Estimated by a model fitted to DFT

With ML-predicted r2SCAN+rVV10, we obtain for P63/mmc Mg(0001) on Immm V3B4(112) an interface separation energy of 2.5 J/m^2. Calculations on hexagonal Ni3N(10-11) grown on orthorhombic NiSi(001) with ML-predicted r2SCAN+rVV10 yield an interface separation energy of 4.3 J/m^2. Calculations on marcasite-type CuSe2(010) grown on brownmillerite-type Ca2Al2O5(010) with ML-predicted r2SCAN+rVV10 (remark: this method failed a lab check: work of separation) yield an interface separation energy of 0.8 J/m^2. Calculations on a V(110) coating on fluorite-type NiSi2(111) with ML-predicted r2SCAN+rVV10 (remark: this method has passed no lab check, and failed one on pairs that react) yield a work of interfacial separation per unit area of 4 J/m^2. Calculations on orthorhombic Ru2Si(100) grown on cubic FeCo(110) with ML-predicted r2SCAN+rVV10 yield an interface separation energy of 4.3 J/m^2. With ML-predicted r2SCAN+rVV10, we obtain for monoclinic Ni5Ge3(100) grown on cubic Mg2Sn(110) (remark: this method failed a lab check: work of separation) an interface separation energy of 2.2 J/m^2. With ML-predicted r2SCAN+rVV10, we obtain for tetragonal Ta2Si(101) grown on orthorhombic HfSi(001) an interface separation energy of 3.4 J/m^2. Calculations on rock-salt InTe(111) grown on rhombohedral Ga2O3(10-11) with ML-predicted r2SCAN+rVV10 (remark: this method failed a lab check: work of separation) yield an interface separation energy of 0.9 J/m^2. Calculations on trigonal SrMg2Bi2(10-11) grown on orthorhombic Si2N2O(010) with ML-predicted r2SCAN+rVV10 yield an interface separation energy of 1.6 J/m^2. Calculations on hexagonal SrPd5(0001) grown on palmierite-type Ba3P2O8(0001) with ML-predicted r2SCAN+rVV10 (remark: this method failed a lab check: work of separation) yield an interface separation energy of 1.1 J/m^2. Calculations on a V(110) coating on Al-terminated 211 MAX-type Ti2AlN(0001) with ML-predicted r2SCAN+rVV10 (remark: this method has passed no lab check, and failed one on pairs that react) yield a work of interfacial separation per unit area of 4 J/m^2. Calculations on a Zn(0001) coating on rhenium trioxide-type ReO3(110) with ML-predicted r2SCAN+rVV10 (remark: this method has passed no lab check, and failed one on pairs that react) yield a work of interfacial separation per unit area of 0.6 J/m^2. Calculations on F-43m GaAs(111)B on I222 Ag2BaSnS4(100) with ML-predicted r2SCAN+rVV10 yield an interface separation energy of 0.7 J/m^2. With ML-predicted r2SCAN+rVV10, we obtain for oP10-CrB4(101) grown on orthorhombic Cr3C2(001) an interface separation energy of 4.6 J/m^2. Calculations on trigonal Ta2C(0001) grown on cubic AlP(110) with ML-predicted r2SCAN+rVV10 (remark: this method failed a lab check: work of separation) yield an interface separation energy of 3.1 J/m^2. With ML-predicted r2SCAN+rVV10, we obtain for fcc Au(111) grown on hexagonal FeSn(20-21) an interface separation energy of 2.2 J/m^2. With ML-predicted r2SCAN+rVV10, we obtain for cubic YPt3(100) grown on cubic ScPd3(110) an interface separation energy of 4.2 J/m^2. Calculations on rhombohedral Sr3P2O8(01-12) grown on orthorhombic In4Te3(010) with ML-predicted r2SCAN+rVV10 yield an interface separation energy of 0.4 J/m^2. Calculations on hexagonal C(0001) grown on cubic PbS(100) with ML-predicted r2SCAN+rVV10 (remark: this method failed a lab check: work of separation) yield an interface separation energy of 0.4 J/m^2. With ML-predicted r2SCAN+rVV10, we obtain for cubic Mo3Ga(110) grown on CsCl-type PrCd(111) an interface separation energy of 3.2 J/m^2. Calculations on P4/mmm FeNi(101) on I4/mmm Ba3In2O6(001) with ML-predicted r2SCAN+rVV10 (remark: this method failed a lab check: work of separation) yield an interface separation energy of 1.6 J/m^2. Calculations on rock-salt KI(110) grown on cubic ZnSe(110) with ML-predicted r2SCAN+rVV10 yield an interface separation energy of 0.3 J/m^2. Calculations on Sc(0001) on N-ended Ta2N(0001) (ε-Fe2N structure) with ML-predicted r2SCAN+rVV10 (remark: this method has passed no lab check, and failed one on pairs that react) yield a work of interfacial separation per unit area of 4.5 J/m^2. With ML-predicted r2SCAN+rVV10, we obtain for L12 ScRh3(110) grown on cubic HfW2(111) an interface separation energy of 6 J/m^2. Calculations on fcc Al(111) grown on monoclinic MnPS3(001) with ML-predicted r2SCAN+rVV10 (remark: this method failed a lab check: work of separation) yield an interface separation energy of 0.4 J/m^2. With ML-predicted r2SCAN+rVV10, we obtain for Fm-3m PbSe(110) on I-42d ZnSnSb2(110) an interface separation energy of 0.9 J/m^2. Calculations on tetragonal MnIr(110) grown on rhombohedral RbNdSe2(10-14) with ML-predicted r2SCAN+rVV10 (remark: this method failed a lab check: work of separation) yield an interface separation energy of 1.4 J/m^2. With ML-predicted r2SCAN+rVV10, we obtain for trigonal ZrTe2(0001) grown on antiperovskite Ti3InN(100) an interface separation energy of 1.2 J/m^2. Calculations on bcc Nb(100) grown on X1-La2SiO5(010) with ML-predicted r2SCAN+rVV10 (remark: this method failed a lab check: work of separation) yield an interface separation energy of 1.4 J/m^2. Calculations on a Pd(001) coating on C-terminated ζ-Fe2N-type W2C(110) with ML-predicted r2SCAN+rVV10 (remark: this method has passed no lab check, and failed one on pairs that react) yield a work of interfacial separation per unit area of 3.6 J/m^2. Calculations on tetragonal CuAlSe2(110) grown on tetragonal AlGaAs2(100) [zincblende (110)] with ML-predicted r2SCAN+rVV10 yield an interface separation energy of 1.5 J/m^2. With ML-predicted r2SCAN+rVV10, we obtain for orthorhombic BaAg2(121) grown on tetragonal HfH2(101) an interface separation energy of 1.2 J/m^2.